This document contains no calculations or measurements, only machine-learned estimates of what each named method would give. Some random noise has been added.

The ML-predicted r2SCAN+rVV10 data give the work of separation after relaxation for the interface between Sb(0001) and Re-ended rhenium diboride-type ReB2(0001) containing 9.5e14 atoms/cm² of Al (remark: this method has passed no lab check, and failed one on pairs that react) as 1.3 J/m2.
In ML-predicted HSE06, the defect-pair binding energy associated with the nearest-neighbour configuration of the H-on-F substitution and Bi at a site normally held by Ca in CaF2 (Fm-3m) (remark: all defects neutral) is 3.94 eV.
Next is the Ru interstitial held at a cluster of two N substituted next to a vacancy in silicon, where ML-predicted HSE06 puts the interstitial binding energy (relative to the existing neutral cluster and a distant neutral interstitial, positive if bound) at about 2.6 eV.
ML-predicted r2SCAN+rVV10 puts the work of adhesion (energy per area to part the interface into relaxed surfaces, leaving the impurity where the energy is lower) for the interface between Tl(0001) and O-ended delafossite-type PtCoO2(0001) containing 1.0e15 H atoms per square centimetre (remark: this method has passed no lab check, and failed one on pairs that react) at about 0.5 J/m².
ML-predicted r2SCAN | substitutional Sb on the Si site located at the Si(110)/Mo3Si (A15) boundary (remark: an idealized interface) | segregation energy (negative when the best interface site is more stable than a site inside the semiconductor) | -1.6 eV
The defect binding energy (pair and separate parts all uncharged, positive means bound) for the first-neighbour pair formed by the Nb_i defect and the Cl_i defect in zircon, ZrSiO4, according to ML-predicted HSE06, is 5.52 eV.
Modelling the Cr_i defect at the buried interface of amorphous SiO2-covered SiGe3(001) (remark: an idealized interface; a learned potential made the glass) with ML-predicted r2SCAN, one finds that the segregation energy (negative when the best interface site is more stable than a site inside the semiconductor) is -1.83 eV.
The ML-predicted r2SCAN value of the relaxed separation work for Bi(0001) deposited over S at a dose of 7.8e14 cm^-2 on rock salt-type VC(001) (remark: not checked against measurements) is 0.1 J/m2.
Evaluating the interface segregation energy for Zn substituting for Si where PtIn2 meets Si(111) (remark: an idealized interface) with ML-predicted r2SCAN gives about -2.1 eV.
Property: segregation energy (best interface site versus semiconductor bulk, negative values favour pile-up); system: a single Be atom replacing Si at an interface site in the TiN/Si(110) stack (remark: an idealized interface); ML-predicted r2SCAN value: -1.8 eV.
